This document contains no calculations or measurements, only machine-learned estimates of what each named method would give. Some random noise has been added.

Note on CuPd(110)/ZnGa$_2$O$_4$(001) with sulfur at an areal density of 2.9 nm^-2 between film and substrate (remark: not checked against measurements): separation energy per unit area (after relaxation, impurity kept on the side that minimizes the energy) with surrogate DFT (r2SCAN) is 0.6 J/m^2.
The surrogate r2SCAN+rVV10 number for the work of adhesion (energy per area to part the interface into relaxed surfaces, leaving the impurity where the energy is lower) of Ag(111) on W-terminated WC(0001) with 5.9 atoms of chlorine per square nanometre between them (remark: this method has passed no lab check, and failed one on pairs that react) is 0.4 J/m^2.
Within the surrogate r2SCAN+rVV10 approximation, the interfacial work of separation (both surfaces relaxed, impurity retained by the one that binds it more strongly) for YOF(0001) covered first with titanium at 0.62 monolayer coverage and then with Ta(110) (remark: this method failed a lab check: a work of adhesion's change between two substrates) takes the value 1.3 J/m^2.
The short answer is that the surrogate r2SCAN+rVV10 relaxed separation energy per unit area for WSi-terminated W$_5$Si$_3$(110) coated with CoAl(110), with 8.2e14 atoms/cm² of chlorine at the boundary (remark: this method has passed no lab check, and failed one on pairs that react) is 0.76 J/m^2.
At the surrogate DFT (r2SCAN) level, the relaxed interfacial work of separation for Cu(111)/LiNbO$_3$(11$\bar{2}$0) with chlorine at 0.13 monolayer coverage between film and substrate (remark: not checked against measurements) is about 0.49 J/m^2.
